Estimated by a model fitted to DFT

| compound | space group | case | method | neutral binding energy [eV] |
|---|---|---|---|---|
| α-quartz SiO2 | P3221 | F in place of one O atom paired with Te at an O site | ML-estimated HSE06 | 1.08 |